Rough figures, taken from calculations and perturbed at random

The complex formed by Ca at the Al position and B at the Al position in w-AlN was studied in approximate HSE06 hybrid DFT, where its Eb ((B_{Al}-Ca_{Al}) (q = 0) formed from B_{Al} (q = 0) + Ca_{Al} (q = 0), > 0 is attractive) equals 1.13 eV.